Surrogate-model predictions

According to estimated r2SCAN+rVV10, the Cu(110)/CoSi(110) interface has a work of separation of 3.34 J/m2. According to estimated r2SCAN+rVV10, Fm-3m NiO(100) on Cmcm Sr3Sn2O7(100) has a work of separation of 1.11 J/m2. According to estimated r2SCAN+rVV10, the TiSb2(110)/Zr2InN(0001) interface has a work of separation of 3.49 J/m2. According to estimated r2SCAN+rVV10, Cmcm HfGe2(010) on P-3m1 CaO2H2(0001) (remark: this method failed a lab check: work of separation) has a work of separation of 0.45 J/m2. According to estimated r2SCAN+rVV10, the Mg(0001)/Li2CN2(101) interface (remark: this method failed a lab check: work of separation) has a work of separation of 0.25 J/m2. According to estimated r2SCAN+rVV10, the TaTe2(20-1)/LaPt2(111) interface has a work of separation of 1.62 J/m2. According to estimated r2SCAN+rVV10, the Li(110)/Nb3Au(100) interface has a work of separation of 2.14 J/m2. At the estimated r2SCAN+rVV10 level, the tetragonal YSi2(001)/Hf3Te2(001) interface shows a work of separation of 0.46 J/m2.